Please note that all values here are machine-learned estimates of the indicated method's results, not actual calculations or measurements. Some random noise has been added.

Result for a complex of Al at a site normally held by Si and a single vanadium interstitial at nearest-neighbour separation in SiGe, ordered as zinc blende (the real alloy is random), estimated HSE06 level, binding energy (separated minus paired, all defects neutral): 1.6 eV.
For a defect pair in silicon with one W atom in an interstitial position next to a single C interstitial, we find the estimated HSE06 pair binding energy (neutral charge states, negative if unbound) to be about 1.29 eV.
When the Cr_i defect as a nearest neighbour of one Cu atom in an interstitial position in germanium (remark: all defects neutral) is treated with estimated HSE06, the defect-defect binding energy is 0.75 eV.
For the Ni interstitial held at a vacancy decorated with four Al on adjacent substitutional sites in Ge, the capture energy (drop in energy on adding one neutral interstitial to the neutral cluster) at the estimated HSE06 level of theory is 2.2 eV.
